Estimates for ideal, clean interfaces

When a NiMnSb(111)/Y2C(0001) stack is calculated with estimated r2SCAN+rVV10, the work of separation is 2.49 J/m2.

When a Rh2P(111)/SrGa4(101) stack is calculated with estimated r2SCAN+rVV10, the work of separation is 2.33 J/m2.

We ran estimated r2SCAN+rVV10 on Mo(110) on a V-ended V3Si(111) substrate (remark: this method has passed no lab check, and failed one on pairs that react) and found that its work of separation is 4.84 J/m2.

We ran estimated r2SCAN+rVV10 on a ZrW2(100)/Rb2S(110) stack (remark: this method failed a lab check: work of separation) and found that its work of separation is 1.5 J/m2.

We ran estimated r2SCAN+rVV10 on a BaSiF6(11-20)/RbLuSe2(10-14) stack and found that its work of separation is 0.32 J/m2.

When a HfB12(111)/TiGe2(010) stack is calculated with estimated r2SCAN+rVV10, the work of separation is 3.39 J/m2.

We ran estimated r2SCAN+rVV10 on F-43m CdTe(110) on Fm-3m BaS(100) and found that its work of separation is 0.43 J/m2.

We ran estimated r2SCAN+rVV10 on a SrPd2(100)/ZnSe(100) stack (remark: this method failed a lab check: work of separation) and found that its work of separation is 1.95 J/m2.

We ran estimated r2SCAN+rVV10 on an AuSn4(010)/Ni2B(101) stack and found that its work of separation is 2.6 J/m2.

When Pm-3m LuMg(100) on P4/nmm BiOF(001) is calculated with estimated r2SCAN+rVV10 (remark: this method failed a lab check: work of separation), the work of separation is 1.79 J/m2.

When Al3Sc(111) on Y-ended YB2(0001) (aluminium diboride structure) is calculated with estimated r2SCAN+rVV10 (remark: this method has passed no lab check, and failed one on pairs that react), the work of separation is 2.3 J/m2.

We ran estimated r2SCAN+rVV10 on P-3m1 MgBe2N2(10-11) on P63mc ZnO(11-20) and found that its work of separation is 1.12 J/m2.

When an α-W(111)/NbC(100) stack is calculated with estimated r2SCAN+rVV10, the work of separation is 3.51 J/m2.

We ran estimated r2SCAN+rVV10 on a BaZrO3(100)/SrO(100) stack and found that its work of separation is 1.09 J/m2.

We ran estimated r2SCAN+rVV10 on Pm-3m CoGa(110) on Fddd Ag2SO4(011) (remark: this method failed a lab check: work of separation) and found that its work of separation is 1.41 J/m2.

We ran estimated r2SCAN+rVV10 on a Nb2AlC(0001)/BaMg2Bi2(0001) stack (remark: this method failed a lab check: work of separation) and found that its work of separation is 2.15 J/m2.

When an Al(100)/Rb2Se(111) stack is calculated with estimated r2SCAN+rVV10 (remark: this method failed a lab check: work of separation), the work of separation is 0.26 J/m2.

We ran estimated r2SCAN+rVV10 on a Sr4P2O(001)/LuNbO4(110) stack and found that its work of separation is 1.48 J/m2.

When F-43m AlAs(110) on R-3m RbDyS2(0001) is calculated with estimated r2SCAN+rVV10, the work of separation is 0.18 J/m2.

When a Co2FeSi(110)/PtSb(10-11) stack is calculated with estimated r2SCAN+rVV10, the work of separation is 2.73 J/m2.

When Pm-3m TmMg(110) on Fm-3m CoSi2(110) is calculated with estimated r2SCAN+rVV10, the work of separation is 3.83 J/m2.

We ran estimated r2SCAN+rVV10 on a ScGe(001)/HfTe5(021) stack and found that its work of separation is 1.27 J/m2.

When a cubic TaN(100)/V2B3(010) stack is calculated with estimated r2SCAN+rVV10, the work of separation is 5.86 J/m2.

We ran estimated r2SCAN+rVV10 on a BeSe(110)/ErAuSn(110) stack and found that its work of separation is 1.03 J/m2.

When a NiS(11-20)/Ag(100) stack is calculated with estimated r2SCAN+rVV10, the work of separation is 1.45 J/m2.

We ran estimated r2SCAN+rVV10 on NiAl(110) on a bixbyite-type In2O3(110) substrate (remark: this method failed a lab check: a work of adhesion's change between two substrates) and found that its work of separation is 1.93 J/m2.

When a TaMoN(001)/hexagonal MoS2(0001) stack is calculated with estimated r2SCAN+rVV10 (remark: this method failed a lab check: work of separation), the work of separation is 0.9 J/m2.

We ran estimated r2SCAN+rVV10 on Ni(001) on Nb2O5(100) (B-type pentoxide structure) (remark: this method failed a lab check: a work of adhesion's change between two substrates) and found that its work of separation is 1.55 J/m2.

When Pnnm PtGe2(110) on Im-3m Cr(110) is calculated with estimated r2SCAN+rVV10, the work of separation is 2.87 J/m2.

We ran estimated r2SCAN+rVV10 on a NiSb2(101)/TiAlN2(001) [rock salt (100)] stack and found that its work of separation is 1.53 J/m2.

We ran estimated r2SCAN+rVV10 on a TaB2(10-11)/Ti3AlC(110) stack and found that its work of separation is 4.46 J/m2.

When a HoTl(110)/Pd(111) stack is calculated with estimated r2SCAN+rVV10, the work of separation is 3.74 J/m2.